Estimated by a model fitted to DFT

Calculations on tetragonal NbPd3(112)/monoclinic Te2O5(100) with ML-estimated r²SCAN+rVV10 (remark: this method failed a lab check: work of separation) yield a work of separation (WoS) of 2.9 J/m2. Calculations on hexagonal Ru(10-10)/tetragonal SrWO4(101) with ML-estimated r²SCAN+rVV10 (remark: this method failed a lab check: work of separation) yield a work of separation (WoS) of 0.88 J/m2. With ML-estimated r²SCAN+rVV10, we obtain for cubic Laves phase LuIr2(110)/hexagonal LiO(11-20) (remark: this method failed a lab check: work of separation) a work of separation (WoS) of 3.88 J/m2. Calculations on hexagonal LaZn5(10-10)/tetragonal TiH2(101) with ML-estimated r²SCAN+rVV10 yield a work of separation (WoS) of 1.59 J/m2. With ML-estimated r²SCAN+rVV10, we obtain for hexagonal Ru(0001)/tetragonal Sn(110) a work of separation (WoS) of 3.08 J/m2. With ML-estimated r²SCAN+rVV10, we obtain for trigonal Zr5Te6(11-20)/tetragonal Zr3GeO8(001) (remark: this method failed a lab check: work of separation) a work of separation (WoS) of 1.88 J/m2. With ML-estimated r²SCAN+rVV10, we obtain for body-centered cubic W(100)/cubic antiperovskite K3OI(110) (remark: this method failed a lab check: work of separation) a work of separation (WoS) of 0.37 J/m2. Calculations on orthorhombic Pd3B(001)/orthorhombic La2TiO5(001) with ML-estimated r²SCAN+rVV10 (remark: this method failed a lab check: work of separation) yield a work of separation (WoS) of 1.74 J/m2. With ML-estimated r²SCAN+rVV10, we obtain for Pnma Nb2C(100) on Pna21 ZnSiN2(120) (remark: this method failed a lab check: work of separation) a work of separation (WoS) of 3.68 J/m2. Calculations on I4/mmm TiGa3(101) on Pnma MoO3(100) with ML-estimated r²SCAN+rVV10 (remark: this method failed a lab check: work of separation) yield a work of separation (WoS) of 1.69 J/m2. Calculations on Pna21 BiInO3(010) on Pm-3m BaSnO3(110) with ML-estimated r²SCAN+rVV10 yield a work of separation (WoS) of 2.63 J/m2. With ML-estimated r²SCAN+rVV10, we obtain for Fm-3m Ca(100) on P63/mmc TaS2(0001) a work of separation (WoS) of 2.54 J/m2.